| formula | symmetry | case | functional | remark | result |
|---|---|---|---|---|---|
| 1L GaTe on a Pb (110) electrode | - | - | ML-r²SCAN+rVV10 with HSE06 band edges | this method failed a lab check | Schottky barrier height for electrons 0.43 eV |
| bilayer CdPb2O2Cl2 | - | - | ML-r²SCAN+rVV10 | this method failed a lab check | energy per unit area required to separate the layers 0.358 J/m² |
| monoclinic CaTaNbO6 | Cm, monoclinic | native oxygen interstitial (O(i)) | ML-DD-RSH-CAM | further charges may be stable | (0/1+) defect level above the top of the valence band 2.50 eV |
| Mn3Sb3Al2 | R3m | neutral Mn vacancy, Mn-rich | ML-r2SCAN | - | formation energy E_f 0.32 eV |